Machine-learned estimates follow: all values approximate what the named method would give, and none is a calculation or measurement. Some random noise has been added.

ML-HSE06 predicts the neutral-pair binding energy (positive when the pair is more stable than its separate neutral parts) for the B interstitial directly beside the C_i defect in CdTe to be about 4.3 eV.
Turning to Te substituting for Se next to one Ni atom adsorbed on the sheet in monolayer WSe2, the ML-HSE06 neutral-pair binding energy amounts to about 0.7 eV.
With ML-r2SCAN+rVV10, the relaxed separation energy per unit area for Au(111)/NiSi2(110) (fluorite structure) with Ti at a coverage of 0.36 ML between film and substrate (remark: this method has passed no lab check, and failed one on pairs that react) is 2.6 J/m².
System: Rh(111) in contact with monazite-type LaPO4(010) across an interface containing 5.8 atoms/nm² of B (remark: this method failed a lab check: a work of adhesion's change between two substrates); functional: ML-r2SCAN+rVV10; separation energy per unit area (after relaxation, impurity kept on the side that minimizes the energy): about 1.1 J/m².
